The numbers that follow are not calculations or measurements: all are machine-learned estimates of what the specified method would give. Some random noise has been added.

Turning to Au(111) on B-ended CuAl2-type W2B(001) with 7.6 atoms of Cr per square nanometre trapped beneath the film (remark: this method has passed no lab check, and failed one on pairs that react), the ML-r2SCAN+rVV10 separation energy per unit area (after relaxation, impurity kept on the side that minimizes the energy) amounts to 3.3 J/m².
This section concerns a single Cd atom replacing Ge adjacent to Au at a site normally held by Si in SiGe (remark: all defects neutral), whose pairwise binding energy in ML-HSE06 is 1.24 eV.
Estimated work of separation (relaxed separated slabs minus the joined interface, per unit area, with the impurity on its preferred side) for a film of Tl(0001) on Ti-ended Ti2AlN(0001) (211 MAX structure) with 8.1 atoms of N per square nanometre at the interface (remark: this method has passed no lab check, and failed one on pairs that react) (ML-r2SCAN+rVV10): 1.19 J/m².
For a system consisting of the Hf-on-Si substitution paired with a single Be atom replacing Ge at nearest-neighbour distance in SiGe, ordered as zinc blende (the real alloy is random), the ML-HSE06 pair binding strength (energy by which the neutral pair lies below its separate neutral constituents) is 0.9 eV.
At the ML-r2SCAN+rVV10 level, the relaxed work of separation (cost per unit area of detaching the film, with the impurity on the more favourable face) for anti-CdI2-type Nb2C(0001) covered first with 0.58 ML of N and then with W(110) (remark: this method has passed no lab check, and failed one on pairs that react) is 4.08 J/m².
Our ML-r2SCAN estimate of the relaxed work of separation (impurity left on the energetically preferred surface) for Pd(001) on fluorite-type CdF2(111) with a sheet density of 4.8e14 C atoms per cm² between them (remark: not checked against measurements) is about 0.3 J/m².
For the total complex binding energy (summed formation energies of the neutral constituents minus that of the neutral cluster) of a vacancy decorated with two In and two N on adjacent substitutional sites in germanium, ML-HSE06 yields 5.1 eV.
[ML-r2SCAN] The interfacial work of separation for a film of Sb(0001) on Nb-ended NbB2(0001) (aluminium diboride structure) with 2.8 H atoms per square nanometre at the interface (remark: not checked against measurements) is 1.3 J/m2.
Within the ML-r2SCAN approximation, the solute segregation energy (energy with the dopant at its preferred interface site less that with it in the semiconductor) for one H atom in an interstitial position at the buried interface of HfZn2-covered Si(001) (remark: an idealized interface) takes the value -1.37 eV.
Turning to the nearest-neighbour configuration of the Sc_N substitutional defect and a single S interstitial in orthorhombic Si2N2O, the ML-HSE06 pairing energy (isolated neutral defects minus neutral pair, positive if bound) amounts to 4.10 eV.
System: one Cr atom in an interstitial position captured by the Si monovacancy in SiGe, ordered as zinc blende (the real alloy is random); functional: ML-HSE06; pair stabilization energy (energy saved by combining two neutral defects into a neutral complex): 2.7 eV.
ML-HSE06 defect-pair binding energy for a pair of adjacent defects in Si (Fd-3m) comprising the Sc_i defect and the Zr_Si substitutional defect (remark: all defects neutral): 1.4 eV.
Turning to a pair of adjacent defects in SiGe (F-43m) comprising Br occupying one Si site and a single Li interstitial (remark: all defects neutral), the ML-HSE06 defect-defect binding energy amounts to 1.1 eV.
